Surrogate-model predictions

ML-HSE06 run on Si2N2O in Cmc21, C on Si's site next to I on N's site finished: fixed-charge binding energy (q = -1) = 2.74 eV
estimated HSE06 run on zinc-blende SiGe, complex of a single Y atom replacing Si and a single O interstitial at nearest-neighbour separation, an ordered alloy finished: binding energy of the neutral pair = 0.52 eV
surrogate HSE06 run on bulk 2H-MoS2, 1NN complex of a single As atom replacing S with the Sn_Mo substitutional defect finished: complex binding energy for total charge -3 = -0.94 eV
surrogate HSE06 run on crystalline InGaZnO4, with Ga and Zn ordered in rows, substitutional Be on the Zn sublattice beside Be in place of one Ga atom finished: fixed-charge binding energy (q = +2) = 0.02 eV
estimated HSE06 run on theta-Al2O3, B_Al-P_O complex finished: pair binding energy at total charge +1 = 1.33 eV
ML-HSE06 run on hafnon, HfSiO4, Al on Hf's site next to Zn on Si's site finished: pair binding energy for a Fermi level at the valence band's top = 0.52 eV
estimated HSE06 run on diamond cubic Si in Fd-3m, complex of Na in place of one Si atom and substitutional Pd on the Si sublattice finished: binding energy of the pair in charge state +1 = 1.91 eV
ML-estimated HSE06 run on 2H-WS2 in P6_3/mmc, sulfur vacancy complexed with the vanadium interstitial finished: E_bind (positive = bound) for neutral defects = 2.1 eV
ML-estimated HSE06 run on cubic ZnSe, interstitial Mn atom directly beside a single Cl atom replacing Se finished: binding energy associated with Cl_Se(+1) + Mn_i(0) → Cl_Se–Mn_i(+1) = 0.27 eV
surrogate HSE06 run on monoclinic HfO2 in P21/c, nearest-neighbour pair of a single Zr atom replacing Hf and Nb substituting for Hf finished: binding energy for E_F pinned at the conduction band's bottom = -0.09 eV
surrogate HSE06 run on c-BN, vacant B site directly beside the Ga_B substitutional defect finished: pair binding energy at total charge -3 = 0.64 eV
estimated HSE06 run on cubic GaAs, substitutional Al on the Ga sublattice next to substitutional Cu on the Ga sublattice finished: binding energy (positive if they attract) (Al_Ga(0) + Cu_Ga(-2) → Al_Ga–Cu_Ga(-2)) = 0 eV
estimated HSE06 run on monoclinic ZrO2, Fe atom occupying a Zr site paired with Si substituting for Zr finished: binding energy with the Fermi level at the conduction band's bottom = -0.31 eV
ML-estimated HSE06 run on Hf0.5Zr0.5O2 in hafnia's polar orthorhombic form, with Hf and Zr in alternate (001) planes, single Li interstitial directly beside the V_Hf defect finished: energy gain upon v_Hf(-1) + Li_i(+1) → v_Hf–Li_i(0) = 1.94 eV
ML-predicted HSE06 run on zinc-blende CdTe in F-43m, Br substituting for Te paired with Nb on the Cd site finished: binding energy of the +2 complex = -0.15 eV
surrogate HSE06 run on rock-salt MgO, 1NN complex of a single Y atom replacing Mg with Al at a site normally held by Mg finished: stabilization energy of the pair in Al_Mg(+1) + Y_Mg(0) → Al_Mg–Y_Mg(+1) = 0.1 eV
ML-predicted HSE06 run on α-SnO in P4/nmm, Li on Sn's site next to interstitial Cr finished: binding energy (positive if they attract) (Fermi level at the conduction band's bottom) = 1.04 eV
ML-estimated HSE06 run on wurtzite GaN, P on the Ga site beside a Mn_Ga substitution finished: binding energy (positive if they attract) (Mn_Ga(0) + P_Ga(+2) → Mn_Ga–P_Ga(+2)) = 0.29 eV
surrogate HSE06 run on 4H-SiC, Bi occupying one C site as a nearest neighbour of interstitial O finished: binding energy, neutral complex from neutral partners = 1.14 eV
ML-estimated HSE06 run on zinc-blende GaP in F-43m, nearest-neighbor pair of a vacant Ga site and a Cl atom occupying a P site finished: association energy for Cl_P(+2) + v_Ga(-1) → Cl_P–v_Ga(+1) = 2.16 eV
ML-estimated HSE06 run on monoclinic Ga2O3, complex of substitutional Br on the O sublattice and an extra, interstitial O atom finished: binding energy (positive if they attract) (between neutral defects) = 1.44 eV
surrogate HSE06 run on CuAu-I ordered InGaAs2 in P-4m2, vacancy of As next to interstitial Ni, an ordered alloy finished: defect-pair binding energy for v_As(+1) + Ni_i(0) → v_As–Ni_i(+1) = 0.64 eV
estimated HSE06 run on anatase (TiO2), one Nb atom in place of a host Ti atom directly beside S substituting for O finished: binding energy of the pair in charge state +8 = -0.68 eV
ML-predicted HSE06 run on α-quartz SiO2 in P3221, 1NN complex of I substituting for O with the H interstitial finished: defect-pair binding energy for I_O(+1) + H_i(+1) → I_O–H_i(+2) = -0.67 eV
surrogate HSE06 run on bixbyite In2O3 in Ia-3, interstitial Cl next to Li on the In sublattice finished: pair binding energy (Li_In(-1) + Cl_i(+1) → Li_In–Cl_i(0)) = 1.5 eV
ML-estimated HSE06 run on zinc-blende BAs, nearest-neighbor pair of an extra, interstitial Fe atom and In at a B site finished: binding energy of the neutral pair = 0.17 eV
ML-estimated HSE06 run on hexagonal La2O3, 1NN complex of interstitial C with a vacancy on the O sublattice finished: binding energy of the neutral pair = 2.93 eV
surrogate HSE06 run on zinc-blende InP, nearest-neighbour pair of the Cl-on-P substitution and Be occupying one In site finished: association energy for Be_In(-1) + Cl_P(+1) → Be_In–Cl_P(0) = 0.72 eV
ML-estimated HSE06 run on zinc-blende ZnS, 1NN complex of a vacant S site with an interstitial F atom finished: Fermi-level-dependent binding energy at the conduction band's bottom = 0.52 eV
surrogate HSE06 run on fluorite CaF2, O-on-F substitution adjacent to Ti at a site normally held by Ca finished: binding energy (positive if they attract) (O_F(+1) + Ti_Ca(+2) → O_F–Ti_Ca(+3)) = -0.41 eV
ML-predicted HSE06 run on diamond (C), chlorine atom at an interstitial site next to an extra, interstitial oxygen atom finished: neutral binding energy = 2.21 eV
ML-estimated HSE06 run on diamond-cubic Ge in Fd-3m, Zn on the Ge sublattice in the first coordination shell of S substituting for Ge finished: defect-pair binding energy for S_Ge(+2) + Zn_Ge(-2) → S_Ge–Zn_Ge(0) = 1.73 eV